| formula | functional | remark | WF_eff [eV] |
|---|---|---|---|
| Ti3Ga/a-Al2O3 stack | ML-r²SCAN | a learned potential made the glass; this method failed a lab check | 3.80 |
| PtSc3/a-HfO2 stack | ML-r²SCAN | a learned potential made the glass; this method failed a lab check | 3.34 |
| largely disordered Ni3Sc/a-Al2O3 stack | ML-r²SCAN | a learned potential made the glass; this method failed a lab check | 3.91 |
| crystalline Ta3RuC4/a-Al2O3 stack, with 7 O/nm² at the interface | ML-r²SCAN | a learned potential made the glass; this method failed a lab check | 4.55 |
| crystalline CdRh on amorphous Al2O3 | ML-r²SCAN | a learned potential made the glass; this method failed a lab check | 4.68 |
| CuTi/a-HfSiO4 stack | ML-r²SCAN | a learned potential made the glass; this method failed a lab check | 4.00 |
| crystalline MoHf/a-HfO2 stack | ML-r²SCAN | a learned potential made the glass; this method failed a lab check | 3.66 |
| crystalline Hf3WC4 on amorphous Al2O3 with 7 O/nm² between them | ML-r²SCAN | a learned potential made the glass; this method failed a lab check | 4.21 |